Learned estimates of DFT results for materials that may not exist (not simulated directly).

We ran ML-r2SCAN on Y15Sc5Mn4In2Ga6 in #5 and found that its logarithmic volume derivative of the magnetic moment is 0.63.
When MnPd6Sn in P4/mmm is calculated with ML-r2SCAN, the logarithmic volume derivative of the magnetic moment is 0.32.
We ran ML-r2SCAN+U on BaCo2(PF4)2 in #147 and found that its logarithmic volume derivative of the magnetic moment is 0.03.